Approximate values: calculated results with some random noise added.

For a crystalline V$_3$Zr/a-HfO$_2$ stack, with 2 interfacial O atoms per nm² (remark: a learned potential made the glass), the unrelaxed work of separation expected from approximate r²SCAN is 3.74 J/m².
We report the approximate r²SCAN unrelaxed work of separation for a Ru$_3$Fe/a-SiO$_2$ stack (remark: a learned potential made the glass) as 1.0 J/m².
We report the approximate r²SCAN unrelaxed work of separation for a crystalline AlTa/a-ZrO$_2$ stack (remark: a learned potential made the glass) as about 3.3 J/m².
Modelling GaIn on amorphous SiO2 (remark: a learned potential made the glass) with approximate r²SCAN, one finds that the unrelaxed work of separation is about 0.2 J/m².
Property: unrelaxed work of separation; system: an IrNi/a-ZrO$_2$ stack (remark: a learned potential made the glass); approximate r²SCAN value: about 2.26 J/m².
For the unrelaxed work of separation for a Sr$_3$Ca/a-HfO$_2$ stack (remark: a learned potential made the glass), the approximate r²SCAN value is about 2.89 J/m².
Using approximate r2SCAN+rVV10, we find that the unrelaxed work of separation for the TiC(100)/single-layer WSe$_2$ junction is 0.0 J/m².
According to approximate r²SCAN, the unrelaxed work of separation for Nb3Pt on amorphous SiO2 (remark: a learned potential made the glass) equals 1.30 J/m².
Using approximate r²SCAN, we find that the unrelaxed work of separation for a crystalline Ta$_3$WN$_4$/a-HfO$_2$ stack, with 2 interfacial O atoms per nm² (remark: a learned potential made the glass) is 2.35 J/m².
The table lists the approximate r2SCAN+rVV10 unrelaxed work of separation for the 1T-TaS$_2$/single-layer SnSe junction as 0.20 J/m².
Here the unrelaxed work of separation for the Sc(10$\bar{1}$0)/single-layer SnS junction (remark: the sheet didn't stay whole) is given by approximate r2SCAN+rVV10 as 4.7 J/m².
For the unrelaxed work of separation of a crystalline MoTaC$_2$/a-ZrO$_2$ stack, with 4.5 interfacial O atoms per nm² (remark: a learned potential made the glass), approximate r²SCAN yields 2.79 J/m².
